# Properties predicted by machine learning (not first-principles results)

YBiCa2O6 (R3), at 300 K
functional: ML-r²SCAN
lattice contribution to thermal conductivity in the isotopically pure limit: 7.1 W m⁻¹ K⁻¹

NaAsBr₆ (C2/m)
functional: ML-r2SCAN+rVV10
effective mass (holes): 1.67 mₑ

RuSb contact to β-Ga₂O₃ (2̄01)
functional: ML-r2SCAN with HSE06 band edges
remark: this method failed a lab check
Ec − EF at the interface: 0.97 eV

non-crystalline Ga₀.₄₇In₀.₂₈Zn₀.₂₅O₁.₃₇₅
functional: ML-r2SCAN+rVV10
remark: a learned potential made the glass
per-atom formation energy: -1.84 eV per atom